None of the values below was calculated or measured; each is a machine-learned estimate of what the named method would yield. Some random noise has been added.

Evaluating the pairing energy (energy released on pairing) for neutral pair from neutral constituents for the Zr_Sn-Sc_Sn associate in tetragonal tin(II) oxide with ML-HSE06 hybrid DFT gives about -0.35 eV.
We consider a substitutional S atom at the interface of Si(100) with an overlayer of Ba (remark: an idealized interface), for which the ML-r2SCAN meta-GGA dopant segregation energy is -2.1 eV.
As for Bi(0001) on TiSi(210) with Mg at a coverage of 0.88 ML where the two meet (remark: not checked against measurements), the relaxed separation work (lower of the values for leaving the impurity on the film or on the substrate) with ML-r2SCAN meta-GGA comes out at 1.0 J/m^2.
Within the ML-HSE06 hybrid DFT approximation, the association energy for neutral pair from neutral constituents (positive if bound) for Fe on Si's site next to Ru on Si's site in diamond cubic Si (Fd-3m) takes the value about 1.1 eV.
As for a vacancy of Si next to Pd on Si's site in Si2N2O (Cmc21), the E_bind for neutral defects (> 0 is attractive) with ML-HSE06 hybrid DFT comes out at 3.84 eV.
Density functional theory with ML-r2SCAN meta-GGA puts the relaxed work of separation (impurity left on the energetically preferred surface) for the Cu(111)/IrO2(101) stack with 8.2 atoms/nm² of N between the layers (remark: not checked against measurements) at 0.88 J/m^2.
In the case of a layer of Nb(110) on a substrate of Ti-terminated Ti5Si3(0001) with Cl at an areal density of 11.8 nm^-2 sandwiched between them (remark: this method has passed no lab check, and failed one on pairs that react), the relaxed work of separation (cost per unit area of detaching the film, with the impurity on the more favourable face) from ML-r2SCAN+rVV10 is 1.8 J/m^2.
This section concerns Ni(001)/Mg-terminated KMgF3(001) with Al at an areal density of 5.1 nm^-2 between film and substrate (remark: this method failed a lab check: a work of adhesion's change between two substrates), whose impurity-modified work of separation in ML-r2SCAN+rVV10 is 0.9 J/m^2.
Property: interface segregation energy (lowest-energy interface site minus semiconductor bulk site); system: an interface between Hf and Si(100) containing N at a site normally held by Si (remark: an idealized interface); ML-r2SCAN meta-GGA value: -3.3 eV.
Within the ML-HSE06 hybrid DFT approximation, the E_bind (positive means attraction) for neutral defects for a lithium–chromium defect pair (Li_{Ti}–Cr_{i}) in rutile (TiO2) takes the value 6.11 eV.
The binding energy (positive if they attract) (between neutral defects) for molybdenum-site germanium complexed with the palladium interstitial in molybdenite (MoS2) (P63/mmc), according to ML-HSE06 hybrid DFT, is 1.63 eV.
In the ML-HSE06 hybrid DFT description of the As-Sc pair (As_{Hf}–Sc_{i}) in zircon-type hafnium orthosilicate, the binding energy (positive if they attract) (between neutral defects) is about 5.0 eV.
Q: What is the ML-HSE06 hybrid DFT binding energy (positive if they attract) (between neutral defects) for the Au–Zr complex (Au$_{\mathrm{i}}$–Zr$_{\mathrm{Ge}}$) in diamond-cubic germanium (Fd$\bar{3}$m, no. 227)? A: about 2.6 eV.
